Values estimated by a neural network for materials that may not exist

TiIrSn in P-62m by ML-r2SCAN => plasma frequency ωp 1.86 eV
Ag2RbTe2 in I4/mmm by ML-r2SCAN => plasma frequency ωp 2.94 eV
Co8InTa3Ti12 in Cmme by ML-r2SCAN => plasma frequency ωp 2.38 eV
Sc4PTe3 in Cmmm by ML-r2SCAN => plasma frequency ωp 2.73 eV
As7Pt2Rh12 in R-3 by ML-r2SCAN => plasma frequency ωp 2.62 eV
LaAg3Al2 in Cmmm by ML-r2SCAN => plasma frequency ωp 4.94 eV
AlIr7 in Cmmm by ML-r2SCAN => plasma frequency ωp 5.50 eV
Ag14In7Ni9Pt10 in P2/c by ML-r2SCAN => plasma energy ħω_p (r2SCAN) 3.83 eV